Estimates from a network trained on simulations for known or invented materials (not simulated directly)

Ni4SnGe [Pmn21] | ML-r2SCAN | bulk modulus: 169 GPa
trigonal DyPd2Al3 [P-3m1, trigonal] | ML-r2SCAN | bulk modulus: 118 GPa
double perovskite Ba2TmRuO6 | ML-r2SCAN+rVV10 | bulk modulus: 161 GPa
orthorhombic Ti4SiB6 [Cmmm, orthorhombic] | ML-r2SCAN | bulk modulus: 230 GPa